Learned estimates of DFT results for real and hypothetical materials:

[ML-DFT (r2SCAN)] a-SiO₂/(Sr,La)Ox/a-HfO₂ (Sr:La = 75:25 in the interlayer) (remark: a learned potential made the glass; this method failed a lab check; the HfO2 is largely crystalline): Vt shift = -1.06 V
[ML-DFT (r2SCAN)] AlSb(001) covered by TiCu: energy per unit interface area = 0.4 J/m2
[ML-r2SCAN+rVV10] cubic Co₂FeSi(111) covered by orthorhombic Cu₃Ge(001) (remark: this method failed a lab check): work of separation = 3.6 J/m2
[an ML model of the study of adsorption in HSE06+D4 (starting from r2SCAN's structures)] orthorhombic Al1 Ge4 P1 Si4 [Cmc2₁], (010)-oriented surface: HSE06+D4 adsorption energy of chlorine = -1.2 eV
[ML-hybrid DFT (HSE06)] melt-quenched amorphous silicon lanthanum oxynitride (La/(Si+La) = 0.04, N/(N+O) = 0.31) (remark: a learned potential made the glass): estimated band gap including tail states = 4.5 eV
[ML-DFT (r2SCAN)] hexagonal Ir3 Mg2 Si1 [P6₃/mmc], (112̄2)-oriented surface: WF = 4.4 eV
[ML-DFT (r2SCAN)] melt-quenched amorphous Ge₀.₅₁Te₀.₂₇S₀.₂₂ (remark: a learned potential made the glass): static dielectric constant = 26
[ML-DFT (r2SCAN)] rhombohedral Au2 Er1 Mg2 Sn2 [R3̄m]: plasma energy ħω_p = 4.3 eV
[ML-DFT (r2SCAN)] orthorhombic Ca1 O5 Si2 [Cmce], (001)-oriented surface: valence band maximum below the vacuum level = 5.5 eV
[ML-DFT (r2SCAN)] cubic Ni1 Pd1 Sc2 [Fm3̄m]: intrinsic resistivity at 300 K = 11 μΩ-cm
[ML-r2SCAN+rVV10] La(001) coating on Al-terminated 211 MAX-structured Ti₂AlC(0001) (remark: this method failed a lab check): work of separation = 2.2 J/m2
[ML-r2SCAN with HSE06's shift] melt-quenched amorphous Pb₀.₈₄Si₀.₁₆O₁.₁₆ (remark: a learned potential made the glass; this method failed a lab check): estimated Tauc-plot optical bandgap = 2.9 eV